Estimated by a model fitted to DFT

According to ML-predicted r2SCAN+rVV10, a NbAs(001)/Y$_{2}$Ti$_{2}$O$_{7}$(100) stack (remark: this method failed a lab check: work of separation) has a W$_{sep}$ of 1.65 J m-2. According to ML-predicted r2SCAN+rVV10, a TaSi$_{2}$(0001)/AgBr(111) stack (remark: this method failed a lab check: work of separation) has a W$_{sep}$ of 1.34 J m-2. According to ML-predicted r2SCAN+rVV10, a FeAl$_{6}$(100)/NaI(110) stack (remark: this method failed a lab check: work of separation) has a W$_{sep}$ of 0.47 J m-2. At the ML-predicted r2SCAN+rVV10 level, a MgPd(111)/rhombohedral Ga$_{2}$O$_{3}$(0001) stack (remark: this method failed a lab check: work of separation) shows a W$_{sep}$ of 2.56 J m-2. According to ML-predicted r2SCAN+rVV10, Pm-3m NdHg(111) on P4/nmm Bi2OS2(001) (remark: this method failed a lab check: work of separation) has a W$_{sep}$ of 1.91 J m-2. At the ML-predicted r2SCAN+rVV10 level, a TiGa$_{3}$(101)/PrNbO$_{4}$(22$\bar{1}$) stack (remark: this method failed a lab check: work of separation) shows a W$_{sep}$ of 1.31 J m-2. At the ML-predicted r2SCAN+rVV10 level, a fcc Co(100)/tetragonal YSi$_{2}$(001) stack shows a W$_{sep}$ of 3.84 J m-2. According to ML-predicted r2SCAN+rVV10, P4/mmm BaNb4O6(100) on Fm-3m Pt(100) has a W$_{sep}$ of 4.18 J m-2. At the ML-predicted r2SCAN+rVV10 level, a HfMo$_{2}$(110)/NiAs(10$\bar{1}$0) stack shows a W$_{sep}$ of 3.71 J m-2. According to ML-predicted r2SCAN+rVV10, a PtIn$_{2}$(111)/NbIr$_{3}$(100) stack has a W$_{sep}$ of 3.17 J m-2. According to ML-predicted r2SCAN+rVV10, an YH$_{2}$(111)/V$_{3}$Si(100) stack has a W$_{sep}$ of 2.42 J m-2. According to ML-predicted r2SCAN+rVV10, P4/mmm MnIr(110) on Cc Cu2SiSe3(010) (remark: this method failed a lab check: work of separation) has a W$_{sep}$ of 2.33 J m-2.